Every entry in this file is a machine-learned estimate of what the listed functional would return, not a calculated or measured result. Some random noise has been added.

In ML-predicted r2SCAN meta-GGA, the dopant segregation energy associated with substitutional boron on the Si site where iridium monosilicide meets silicon(110) (remark: an idealized interface) is -0.6 eV.
The ML-predicted r2SCAN+rVV10 data give the relaxed work of separation (cost per unit area of detaching the film, with the impurity on the more favourable face) for zinc(0001)/anti-CdI2-type tantalum hemicarbide (01-12) with chlorine at a dose of 5.5e14 cm^-2 between film and substrate (remark: this method has passed no lab check, and failed one on pairs that react) as 0.7 J/m².
Checked the ML-predicted r2SCAN meta-GGA relaxed separation work for an overlayer of indium(101) on rock salt-type zirconium carbide (001) with 13.6 atoms of carbon per square nanometre at the buried interface (remark: not checked against measurements) and got 0.7 J/m².
For the (Cᵢ + B_Ge) complex in zinc blende SiGe (ordered alloy phase), the binding energy (isolated defects minus complex) for neutral pair from neutral constituents at the ML-predicted HSE06 hybrid DFT level of theory is 2.2 eV.
The ML-predicted HSE06 hybrid DFT result for the attachment energy (one extra neutral interstitial joining a neutral cluster, positive if bound) of diamond-cubic germanium containing a single cobalt interstitial attached to a vacancy with two P on neighbouring lattice sites is 3.7 eV.
We report the ML-predicted HSE06 hybrid DFT binding energy (positive if they attract) (between neutral defects) for the Sn-In pair (Sn_{Ga}–In_{Ga}) in gallium phosphide as 0.73 eV.
System: the gold(111)/Ti-terminated tetragonal perovskite-type lead titanate (100) stack with 3.1e14 atoms/cm² of silicon between the layers (remark: not checked against measurements); functional: ML-predicted r2SCAN meta-GGA; film-substrate work of separation (including relaxation, with the impurity remaining on the surface where it is more stable): about 0.7 J/m².
Note that the ML-predicted r2SCAN meta-GGA best-site segregation energy (interface minus semiconductor interior) for an interstitial tungsten atom at the interface of ScRh3 (relaxed from COD 2310176) on silicon(001) (remark: an idealized interface) is -2.8 eV.
What does ML-predicted HSE06 hybrid DFT give for the binding energy for neutral defects (energy released on pairing) of As on the Zr site adjacent to the Mo interstitial in monoclinic zirconium oxide (No. 14)? 2.77 eV.
